Neural-network predictions for materials that may not exist (not calculations):

Compound & Symmetry & Method & Result \\
\hline
orthorhombic Ca₅InGa₃Pt₂ & Ama2, orthorhombic & ML-r²SCAN+rVV10 & tensile modulus 63 GPa \\
trigonal CrRuSb₂ & P-3m1, trigonal & ML-r2SCAN & imaginary dielectric function ε2 (interband only) at 2 eV 15.8 \\
interface of In₀.₀₆₂₅Al₀.₉₃₇₅As₀.₃₁₂₅Sb₀.₆₈₇₅ with InGaP (75% In) (substrate: InP(001)) & - & ML-HSE06+SOC & estimated band gap of In₀.₇₅Ga₀.₂₅P 1.34 eV \\
ZrAgSn & P-6m2 & ML-r2SCAN & imaginary dielectric function ε2 (interband only) at 1 eV 27.0 \\